Estimates for ideal, clean interfaces

ML-predicted r²SCAN+rVV10 run on film of PaAs(100) on ThRh3(100) finished: interface separation energy = 5.25 J/m²
ML-predicted r²SCAN+rVV10 run on film of ScAs(100) on MoO3(100) (remark: this method failed a lab check: work of separation) finished: interface separation energy = 1.33 J/m²
ML-predicted r²SCAN+rVV10 run on film of Bi4Se3(0001) on Re(0001) finished: interface separation energy = 1.97 J/m²
ML-predicted r²SCAN+rVV10 run on film of cubic C(110) on CuBSe2(110) finished: interface separation energy = 1.16 J/m²
ML-predicted r²SCAN+rVV10 run on film of Pt2Ge(10-10) on Pd(111) finished: interface separation energy = 3.47 J/m²
ML-predicted r²SCAN+rVV10 run on P3121 IrGe4(10-11) on I41/amd MoB(001) finished: interface separation energy = 2.43 J/m²
ML-predicted r²SCAN+rVV10 run on Pnma PtSi(101) on P6/mmm YbSi2(11-20) finished: interface separation energy = 2.21 J/m²
ML-predicted r²SCAN+rVV10 run on film of AgScSe2(10-12) on K2S(111) finished: interface separation energy = 0.43 J/m²